Estimates for ideal, clean interfaces

ML-r2SCAN+rVV10 predicts that a film of MAX-phase Ti2AlN(0001) on cubic Mo3Ga(110) has an ideal work of separation (W_sep) of 4.75 J/m2.
ML-r2SCAN+rVV10 gives a film of cubic YbHg(110) on L12 VIr3(100) an ideal work of separation (W_sep) of 3.44 J/m2.